# Machine-learning estimates (not calculations)

We ran ML-r2SCAN+rVV10 with HSE06 band edges on hexagonal GaN(11-20) deposited on trigonal CaMg2As2(0001) and found that its valence band offset E_v(GaN) − E_v(CaMg2As2) is -1.3 eV.
When monoclinic HfS3(001) deposited on orthorhombic K2S3(010) is calculated with ML-r2SCAN+rVV10 with HSE06 band edges, the valence band offset E_v(HfS3) − E_v(K2S3) is -1.2 eV.